Machine-learning estimates for materials that may not exist (not calculations)

| Crystal | Space group | Case | Theory | Surface formation energy [J/m2] |
|---|---|---|---|---|
| Rh4IrIn5 | P4/mmm | (104) surface | ML-r²SCAN | 1.26 |
| rhombohedral silver antimonate | R3c, rhombohedral | (21$\bar{3}$1) facet | ML-r²SCAN | 1.14 |
| orthorhombic RbAuSe | Cmcm, orthorhombic | (100) facet | ML-r2SCAN+rVV10 | 0.31 |
| orthorhombic Y$_{2}$RuGe$_{3}$ | Fmmm, orthorhombic | (113) facet | ML-r²SCAN | 1.17 |